Neural-network predictions for real and hypothetical materials (not first-principles results)

Formula  Functional  Remark  Electron barrier [eV]
1L-HfSe2 contacted by Ru(11-20)  ML-r2SCAN+rVV10 with HSE06 band edges  this method failed a lab check  0.4
1L-PdSe2 contacted by NbN(100)  ML-r2SCAN+rVV10 with HSE06 band edges  this method failed a lab check  0.9
1L-phosphorene contacted by Cu(100)  ML-r2SCAN+rVV10 with HSE06 band edges  this method failed a lab check  0.4
1L-PdSe2 contacted by MoSi2(110)  ML-r2SCAN+rVV10 with HSE06 band edges  this method failed a lab check  0.8
1L-PbI2 contacted by Zr(0001)  ML-r2SCAN+rVV10 with HSE06 band edges  this method failed a lab check  1.2
1L-MoTe2 contacted by TaSe2  ML-r2SCAN+rVV10 with HSE06 band edges  this method failed a lab check  1.4
1L-SnS contacted by Nb(100)  ML-r2SCAN+rVV10 with HSE06 band edges  this method failed a lab check  0.9
monolayer Sb2Te3 on Pb(100)  ML-r2SCAN+rVV10 with HSE06 band edges  this method failed a lab check  -0.2